1. tetragonal FeBi$_{2}$O$_{4}$Cl (P4/mmm, #123): ML-r2SCAN and HSE06 maximum polar-mode LO frequency ω$_{LO}$ 621 1/cm
2. orthorhombic BaScAgSe$_{3}$ (Cmcm, #63): ML-r2SCAN+rVV10 and r2SCAN maximum polar-mode LO frequency ω$_{LO}$ 251 1/cm
3. Ca3 Cl6 I2 Pd1 (P21/c, monoclinic): ML-r2SCAN+rVV10 and r2SCAN maximum polar-mode LO frequency ω$_{LO}$ 320 1/cm
4. orthorhombic V$_{2}$Hg$_{2}$B$_{4}$Rh$_{2}$O$_{13}$ (Pnma, #62): ML-r2SCAN+U and HSE06 maximum polar-mode LO frequency ω$_{LO}$ 1378 1/cm
5. Ni2ErCo2AlO7 (Ima2): ML-r2SCAN+U and HSE06 maximum polar-mode LO frequency ω$_{LO}$ 801 1/cm
6. orthorhombic GeO (germanium monoxide) (Pmn2$_{1}$, #31): ML-r2SCAN+rVV10 and r2SCAN maximum polar-mode LO frequency ω$_{LO}$ 680 1/cm
7. triclinic Cr$_{8}$O$_{21}$ (P$\bar{1}$, #2): ML-r2SCAN+U and HSE06 maximum polar-mode LO frequency ω$_{LO}$ 1135 1/cm
8. hexagonal Rb$_{2}$Mo$_{3}$O$_{9}$(TeO$_{3}$) (P6$_{3}$, #173): ML-r2SCAN maximum polar-mode LO frequency ω$_{LO}$ 945 1/cm
9. Nd4MgOSe6 (P63mc): ML-r2SCAN and PBEsol+U maximum polar-mode LO frequency ω$_{LO}$ 421 1/cm
10. MnRh2O4 (Fd-3m): ML-r2SCAN+U and HSE06 maximum polar-mode LO frequency ω$_{LO}$ 624 1/cm
11. tetragonal Sr$_{6}$Ta$_{3}$MnCd$_{2}$O$_{18}$ (I4/mmm, #139): ML-r2SCAN+U+rVV10 and HSE06 maximum polar-mode LO frequency ω$_{LO}$ 850 1/cm
12. Mg4BeS5 (I-4): ML-r2SCAN maximum polar-mode LO frequency ω$_{LO}$ 519 1/cm
13. cubic MnRh$_{2}$S$_{4}$ (Fd$\bar{3}$m, #227): ML-r2SCAN and HSE06 maximum polar-mode LO frequency ω$_{LO}$ 370 1/cm
14. trigonal In$_{2}$TeO$_{6}$ (indium tellurate) (P321, #150): ML-r2SCAN maximum polar-mode LO frequency ω$_{LO}$ 749 1/cm
15. triclinic LiGaS$_{2}$O$_{8}$ (P$\bar{1}$, #2): ML-r2SCAN maximum polar-mode LO frequency ω$_{LO}$ 1310 1/cm
16. rhombohedral Cs$_{4}$BaXeBr$_{2}$Cl$_{6}$ (R3, #146): ML-r2SCAN+rVV10 and r2SCAN maximum polar-mode LO frequency ω$_{LO}$ 221 1/cm
17. triclinic BaCaFe(PO$_{4}$)$_{2}$ (P$\bar{1}$, #2): ML-r2SCAN+U and HSE06 maximum polar-mode LO frequency ω$_{LO}$ 1161 1/cm
18. Na2IrH7 (C2/c): ML-r2SCAN and r2SCAN+rVV10 maximum polar-mode LO frequency ω$_{LO}$ 2246 1/cm
19. monoclinic Zn(AlF$_{4}$)$_{2}$ (C2/c, #15): ML-r2SCAN and r2SCAN+rVV10 maximum polar-mode LO frequency ω$_{LO}$ 822 1/cm
20. hexagonal SrHoAgSe$_{2}$S (P6$_{3}$, #173): ML-r2SCAN+rVV10 and r2SCAN maximum polar-mode LO frequency ω$_{LO}$ 282 1/cm
21. monoclinic CsHg$_{2}$Cl$_{5}$ (P2$_{1}$/m, #11): ML-r2SCAN and r2SCAN+rVV10 maximum polar-mode LO frequency ω$_{LO}$ 358 1/cm
22. monoclinic Sr$_{2}$SnO$_{4}$ (strontium orthostannate) (P2$_{1}$/c, #14): ML-r2SCAN maximum polar-mode LO frequency ω$_{LO}$ 698 1/cm
23. orthorhombic Sr$_{4}$SnO$_{6}$ (Cmce, #64): ML-PBEsol+U maximum polar-mode LO frequency ω$_{LO}$ 610 1/cm
24. orthorhombic RbCdCrF$_{6}$ (Imma, #74): ML-r2SCAN+U and HSE06 maximum polar-mode LO frequency ω$_{LO}$ 647 1/cm